interface between ScSn2 and GaN(0001)
functional: ML-r2SCAN with HSE06 band edges
remark: this method failed a lab check
electron barrier: 0.88 eV

HfMgGeO5 in P-1
functional: ML-r2SCAN
static dielectric constant: 14.2

CdTc gate electrode on amorphous ZrO2, with 2 interfacial O atoms per nm²
functional: ML-r2SCAN
remark: a learned potential made the glass
unrelaxed work of separation: 1.76 J/m²

GaScF6 in No. 189
functional: ML-r2SCAN
hole mass: 6.9 m_e